Surrogate-model predictions

Compound  Functional  Remark  Work of separation W_sep [J m⁻²]
film of orthorhombic RuB2 (100) on cubic PbS (111)  estimated r2SCAN+rVV10  this method failed a lab check: work of separation  1.07
film of fcc Rh (110) on cubic GaP (111)A  estimated r2SCAN+rVV10  this method failed a lab check: work of separation  3.75